ML-HSE predicts that rhombohedral LiCrO3 (lithium chromium oxide) (space group R3c) has an estimated band gap of 1.9 eV. ML-r2SCAN+rVV10 with HSE06 band edges predicts that the Cmcm BaZnOS(010)/P63/mmc BN(0001) interface has a valence band offset (BaZnOS relative to BN) of 0.5 eV. ML-r2SCAN+rVV10 gives a-Nb0.35Si0.65 (2.547 g/cc) (remark: a learned potential made the glass) a formation energy per atom of 0.0 eV/atom. ML-r2SCAN with HSE06 band edges gives fluorine on the sulfur site in monoclinic yttrium sulfofluoride (YSF) (space group P21/m) (in the growth that favours it most) (remark: further charges may be stable) a defect formation energy E^f for a mid-gap Fermi level of 0.1 eV. ML-r2SCAN+rVV10 gives F-43m InP(110) on top of P-3m1 MgAl2C2(0001) (remark: this method failed a lab check) an interfacial work of separation of 0.7 J/m2. ML-r2SCAN with HSE06's shift predicts that a-In0.06As0.32Te0.36Se0.26 (remark: a learned potential made the glass; this method failed a lab check) has an estimated optical band gap Eg from the Tauc plot of 0.9 eV. ML-r²SCAN gives hexagonal NaVO3NH3 (space group P63) a static relative permittivity of 7. ML-r2SCAN+rVV10 with HSE06 band edges gives Te on In's site in In2Te3 (space group Cc) (in the growth that favours it most) (remark: further charges may be stable) a defect formation energy E^f for a mid-gap Fermi level of 1.0 eV. ML-r2SCANh predicts that Mg16NiTi15O48 (space group R3) has a static relative permittivity of 22. ML-HSE gives monoclinic Ag8Te3Mo4SeO24 (space group P21/c) an estimated band gap of 3.1 eV. ML-r²SCAN predicts that Re3B on ZnTe(001) has an interfacial energy per unit area (γ_int) of 2.1 J/m2. ML-HSE06+SOC gives the ZnxCd1−xSe (x = 0.3125)–In0.625Al0.375As0.625P0.375 heterointerface (substrate: InP(001)) (remark: this method failed a lab check) a valence band offset (Zn0.3125Cd0.6875Se relative to In0.625Al0.375As0.625P0.375) of -0.5 eV. ML-HSE06+SOC gives In0.1875Al0.125Ga0.6875N/GaN on ZnO(0001) (remark: this method failed a lab check) a valence band offset (In0.1875Al0.125Ga0.6875N relative to GaN) of 0.0 eV. ML-r2SCAN with hybrid band edges predicts that amorphous Zn0.9Ti0.1O1.1 on GaN (remark: a learned potential made the glass; this method failed a lab check) has an electron tunneling barrier of -0.4 eV. ML-GW (G0W0@r2SCAN) gives monoclinic Rb3NaTiO4 (rubidium sodium titanium oxide) (space group P21/c) an estimated band gap of 6.0 eV. ML-r2SCAN+rVV10 gives the Ta2Se/monolayer HfS2 junction a Wad (unrelaxed) of 0.4 J/m2. ML-r2SCAN+rVV10 gives a-Si0.73Zr0.18Ti0.09O2 (remark: a learned potential made the glass) a Young's modulus E of 67 GPa. ML-r²SCAN gives orthorhombic intermetallic MoRhIr2 (space group Ama2) an estimated band gap of 0.0 eV. ML-r2SCAN+U gives tetragonal Th2MoO6 (thorium molybdenum oxide) (space group I4/mmm) an effective hole mass of 2.8 m₀. ML-r2SCAN+D3 predicts that a-As0.33Sb0.08Se0.59 (remark: a learned potential made the glass) has a formation energy per atom of 0.0 eV/atom. ML-HSE gives B4As3Sb (space group Pmn21) an estimated band gap of 1.4 eV. ML-r²SCAN predicts that the (010) surface plane of orthorhombic BiRhO3 (bismuth rhodium oxide) (space group Pnma) (from the bulk band edges) has an ionization potential of 4.4 eV. ML-r2SCAN+rVV10 gives triclinic CuInAsO3I (space group P-1) a me* of 0.7 m₀. ML-r²SCAN gives the rhombohedral intermetallic CaMgPd4Sn2 (11-20) surface (space group R-3m) a surface energy γ of 0.9 J/m2. ML-HSE predicts that the monoclinic Ba2Ca2La4B6O19 (110) surface (space group P21) (from the bulk band edges) has an ionization potential of 6.2 eV. an ML model of the study of adsorption in HSE06+D4 (starting from r2SCAN's structures) predicts that the cubic intermetallic MgMoFe4 (210) surface (space group F-43m) has an E_ads of CO (HSE06+D4) of -2.5 eV. ML-r²SCAN predicts that tetragonal Nb2Cr4C3 (niobium chromium carbide) (space group P4mm) has a bulk modulus B of 198 GPa. ML-r²SCAN gives Al4Au3Cu (space group C2/m) a ħω_p of 6.6 eV. ML-r2SCAN+rVV10 with HSE06 band edges gives the P4/nmm SnO(001)/Pna21 ZnSiN2(010) interface a valence band offset (SnO relative to ZnSiN2) of 1.9 eV. ML-r²SCAN predicts that orthorhombic Ca2Al3Si4 (calcium aluminum silicide) (space group Cmc21) has a ΔEf of -0.2 eV/atom. ML-r2SCAN+rVV10 predicts that a-Ge0.13Sb0.06Te0.29S0.52 (remark: a learned potential made the glass) has a density of 3.9 g/cm3. ML-r2SCAN and r2SCAN+rVV10 gives cubic barium monoselenide (BaSe) (space group Fm-3m) a static relative permittivity of 12.